Machine-learning estimates, not calculations

[ML-estimated r2SCAN+rVV10] trigonal BaMg2As2(0001) covered by rhombohedral Bi4Te3(10-14): work of separation = 0.67 J/m^2
[ML-estimated r2SCAN+rVV10] P4/mbm YB4(110) on Pm-3m HfRu(110): work of separation = 4.02 J/m^2
[ML-estimated r2SCAN+rVV10] tetragonal Ni3P(101) covered by cubic ZrRu(100): work of separation = 4.27 J/m^2
[ML-estimated r2SCAN+rVV10] orthorhombic PbBi2S4(001) covered by tetragonal LaOCl(001): work of separation = 0.31 J/m^2
[ML-estimated r2SCAN+rVV10] cubic TiN(100) covered by rhombohedral Ni3Se2(10-11): work of separation = 1.35 J/m^2
[ML-estimated r2SCAN+rVV10] R-3m AgScO2(0001) on F-43m ZnS(110): work of separation = 0.9 J/m^2
[ML-estimated r2SCAN+rVV10] cubic ZrOS(110) covered by rhombohedral As(0001) (remark: this method failed a lab check: work of separation): work of separation = 0.36 J/m^2
[ML-estimated r2SCAN+rVV10] Y(0001)/TaSi2(10−11) interface (remark: this method has passed no lab check, and failed one on pairs that react): work of separation = 3.05 J/m^2
[ML-estimated r2SCAN+rVV10] orthorhombic Cu2GeTe3(101) covered by hexagonal LaGa2(0001): work of separation = 2.22 J/m^2
[ML-estimated r2SCAN+rVV10] cubic SrHg(100) covered by hexagonal MoN(10-10): work of separation = 2.19 J/m^2
[ML-estimated r2SCAN+rVV10] AgMg(110)/Nb2O5(110) interface (remark: this method failed a lab check: a work of adhesion's change between two substrates): work of separation = 1.45 J/m^2
[ML-estimated r2SCAN+rVV10] Fd-3m YPt2(111) on P63/mmc Ti2AlN(0001): work of separation = 4.77 J/m^2
[ML-estimated r2SCAN+rVV10] trigonal SrSb2O6(10-12) covered by fcc Rh(111) (remark: this method failed a lab check: work of separation): work of separation = 1.48 J/m^2
[ML-estimated r2SCAN+rVV10] I4/mmm Y2BiO2(101) on P63/mmc TlInS2(0001) (remark: this method failed a lab check: work of separation): work of separation = 1 J/m^2
[ML-estimated r2SCAN+rVV10] TiSi2(010) (Fddd) covered by hexagonal V2AlC(0001): work of separation = 4.56 J/m^2
[ML-estimated r2SCAN+rVV10] MAX-phase Zr2InN(0001) covered by hexagonal Ni3N(10-11): work of separation = 4.9 J/m^2